Compound & Symmetry & System & Method & Remark & Result \\
\hline
KHf2S3 (potassium hafnium sulfide) & P-3m1 & (01-12) face & ML-DFT-r2SCAN & - & work function 2.52 eV \\
P42/mnm RuO2 (100)/P63/mcm Ti5Si3 (0001) interface & - & - & ML-r2SCAN+rVV10 & this method failed a lab check & work of separation 5.87 J/m² \\
F-43m BeSe (110)/F-43m ZnS (100) interface, coincidence cell 2 & - & - & ML-r2SCAN+rVV10 & this method failed a lab check & work of separation 0.58 J/m² \\
CaGa2As2 (calcium gallium arsenide) & R-3m & sulfur-on-arsenic substitution (S_As) & ML-r2SCAN with HSE06 band edges & further charges may be stable & transition level above valence band (0/-1) 0.33 eV \\
Pa-Ag compound PaAg & P-6m2 & - & ML-r2SCAN+rVV10, quasi-harmonic to first order & - & mean linear thermal expansion at 300 K by r2SCAN 10.8 10⁻⁶/K \\
BeSiO3 & P212121 & - & ML-DFT-r2SCAN & - & mean lattice thermal conductivity with one isotope of each element at 300 K by the Boltzmann equation in r2SCAN 18.6 W/(m K) \\
amorphous boron barium oxide (Ba/(B+Ba) = 0.25) & - & - & ML-DFT-r2SCAN & a learned potential made the glass & static dielectric constant 7.50 \\
Y5NbTe8O & P-3m1 & (0001) surface & ML-r2SCAN+D4 & - & work function 4.91 eV \\
Cu2GaS3 (copper gallium sulfide) & Imm2 & single Cu ↔ Ga site swap, charge: 0 & ML-DFT-r2SCAN & - & energy to exchange two nearby atoms 0.41 eV \\
Co-Fe-Si-Nb glass (34 at.% Fe, 14 at.% Si and 12 at.% Nb, balance Co) & - & - & ML-DFT-r2SCAN & a learned potential made the glass & density 7.86 g/cm³ \\
ZnSmAsO (01-15) surface & R-3m & - & ML-DFT-r2SCAN & - & surface energy 0.70 J/m² \\
amorphous SiO2/HfO2 with an oxide layer of 75% Ba and 25% Bi & - & - & ML-DFT-r2SCAN & a learned potential made the glass; this method failed a lab check; the HfO2 is largely crystalline & threshold shift -1.297 V \\